Within ML-r²SCAN, monoclinic Ni12Cr2MoNd3 in C2/m, #12 is found to have a ΔHf of -0.14 eV atom⁻¹.